At the ML-r²SCAN level, Ti$_4$AsTe$_5$ (space group No. 12) shows a root mean square (RMS) electron velocity on the Fermi surface of 2.8 ×10⁵ m/s.
At the ML-r²SCAN level, LaSc$_6$Al$_{14}$GePd$_6$ (space group No. 8) shows a root mean square (RMS) electron velocity on the Fermi surface of 3.9 ×10⁵ m/s.
According to ML-r²SCAN, CaHfAu2 (space group P4/mmm) has a root mean square (RMS) electron velocity on the Fermi surface of 5.6 ×10⁵ m/s.
According to ML-r²SCAN, Ru$_2$Hf$_4$NP (space group No. 164) has a root mean square (RMS) electron velocity on the Fermi surface of 3.6 ×10⁵ m/s.